All values below are estimates from a machine-learned model of what the named method would give, not calculations or measurements. Some random noise has been added.

ML-r²SCAN predicts the best-site segregation energy for the Ti (hcp)/SiGe(001) interface with an interstitial Li atom (remark: an idealized interface) to be -1.1 eV.
We consider the Rh(111)/Si-terminated X1 oxyorthosilicate-type La2SiO5(010) junction incorporating 11.3 F atoms per square nanometre (remark: not checked against measurements), for which the ML-r²SCAN impurity-modified work of separation is 0.7 J/m2.
If ML-HSE06 is used for the (Se(N) + W(i)) complex in wurtzite AlN (P63mc, hexagonal), the resulting binding energy (neutral defects, > 0 is attractive) is -0.33 eV.
For the Cu(111)/TiO2(110) (rutile type) stack with 5.2e14 C atoms per square centimetre between the layers (remark: not checked against measurements), the ML-r²SCAN impurity-modified work of separation is about 0.9 J/m2.
For the Au_i defect at the junction of a-Ba0.8La0.2O1.1 and Si(001) (remark: an idealized interface; a learned potential made the glass), we find the ML-r²SCAN best-site segregation energy to be -2.12 eV.
Note on an extra Cr atom between lattice sites at the interface that Ge(001) forms with PtAl2 (remark: an idealized interface): segregation energy with ML-r²SCAN is -2.8 eV.
Applied to Se on As's site next to interstitial Ag in zinc-blende AlAs (F-43m), ML-HSE06 gives the binding energy (positive if they attract) (between neutral defects) as -0.1 eV.
Method: ML-r²SCAN; property: work of separation; structure: the Cu(001)/anti-anatase-type Mo2N(001) interface with C at a coverage of 1/3 ML (remark: not checked against measurements); value: 1.82 J/m2.
